compound  symmetry  case  method  remark  result
Ca6Sb2AsP  P21/c  O on Sb's site  ML-r2SCAN+rVV10 with HSE06 band edges  further charges may be stable  (+1/0) charge transition level above the VBM 1.25 eV
NbNi<sub>9</sub>Cu<sub>2</sub>  #123  -  ML-DFT-LDA  -  shear elastic modulus 98 GPa
amorphous Al<sub>0.71</sub>Ta<sub>0.29</sub>O<sub>1.53</sub>N<sub>0.17</sub>  -  -  ML-r2SCAN with HSE06's shift  a learned potential made the glass; this method failed a lab check  estimated band gap energy by the Tauc method 4.45 eV
InBr(010) [Cmcm]/Cu<sub>3</sub>NbSe<sub>4</sub>(110) [P-43m] stack  -  -  ML-r2SCAN+rVV10  this method failed a lab check  work per unit area to separate the interface into two free surfaces 0.61 J m⁻²
Au(111) contact to ZrS<sub>2</sub> monolayer  -  -  ML-r2SCAN+rVV10 with HSE06 band edges  this method failed a lab check  electron injection barrier 0.33 eV
Fe(110)/rock salt-structured CaO(110)  -  -  ML-r2SCAN+rVV10  this method failed a lab check  reversible work per unit area to separate the interface into two free surfaces 1.92 J m⁻²
(0001) Er<sub>2</sub>CoGa<sub>3</sub> surface  #194  -  ML-r2SCAN meta-GGA  -  surface energy σ 1.52 J m⁻²
Sr<sub>3</sub>Ca<sub>2</sub>Mg  #140  -  ML-r2SCAN meta-GGA  -  estimated E<sub>g</sub> 0.00 eV
Sc<sub>8</sub>Co<sub>2</sub>Al  #12  -  ML-r2SCAN meta-GGA  -  intraband plasma frequency 1.54 eV
LiMg2InSe4  Pmn21  -  ML-HSE06 hybrid DFT  -  estimated E<sub>g</sub> 3.07 eV
(010) Zr<sub>3</sub>SiHgTe<sub>6</sub> surface  #67  -  ML-r2SCAN+rVV10  -  workfunction 4.61 eV
Ga<sub>0.5625</sub>In<sub>0.4375</sub>As/Al<sub>0.25</sub>Ga<sub>0.75</sub>As<sub>0.1875</sub>P<sub>0.5625</sub>Sb<sub>0.25</sub> heterostructure, coherently strained to (001)-oriented AlAs<sub>0.375</sub>Sb<sub>0.625</sub>  -  -  ML-HSE06 + spin-orbit coupling  this method failed a lab check  conduction band lineup (Al<sub>0.25</sub>Ga<sub>0.75</sub>As<sub>0.1875</sub>P<sub>0.5625</sub>Sb<sub>0.25</sub> measured from In<sub>0.4375</sub>Ga<sub>0.5625</sub>As) 0.59 eV
NaCuS  #198  -  ML-r2SCAN+rVV10  -  isotope-pure κ<sub>ph</sub> at room temperature, averaged over directions (BTE, r2SCAN) 1.18 W m-1 K-1
amorphous S<sub>52</sub>As<sub>48</sub>  -  -  ML-r2SCAN+rVV10  a learned potential made the glass  formation energy relative to the pure elements -0.04 eV atom⁻¹
RbYCoO<sub>7</sub>  #12  -  ML-HSE06 hybrid DFT  -  high-frequency dielectric constant 3.45
CaAuSb  #186  -  ML-r2SCAN meta-GGA  -  shear elastic modulus 29.6 GPa
Ba<sub>2</sub>SrTeO<sub>6</sub>  #148  N<sub>O</sub> defect  ML-r2SCAN with HSE06 band edges  further charges may be stable  (+1/0) charge transition level above the VBM 1.46 eV
crystalline Re3WN4 on amorphous ZrO2  -  -  ML-r2SCAN meta-GGA  a learned potential made the glass  ideal work of separation with unrelaxed surfaces 1.97 J m⁻²
PtNb  P213  (111) surface  ML-r2SCAN meta-GGA  -  surface energy σ 2.27 J m⁻²
W<sub>3</sub>GaC  #63  -  ML-r2SCAN meta-GGA  -  shear elastic modulus 115 GPa
PbBi  #63  Pb_Bi + Bi_Pb antisite pair, charge: 0  ML-r2SCAN meta-GGA  -  formation energy of a pair of neighbouring anti-site defects 0.24 eV
Rb<sub>2</sub>ScSbSe<sub>4</sub>  #166  Rb<sub>i</sub> defect, at the allowed chemical potentials that minimize its formation energy  ML-r2SCAN with HSE06 band edges  further charges may be stable  midgap formation energy 3.29 eV
Fd-3m HfW2(110) on F-43m ZnS(100)  -  -  ML-r2SCAN+rVV10 with HSE06 band edges  this method failed a lab check  electron injection barrier 1.58 eV
(10-12) ZnCdFeF<sub>6</sub> surface  #150  from the bulk band edges  ML-HSE06 hybrid DFT  -  ionization potential (IP) 6.57 eV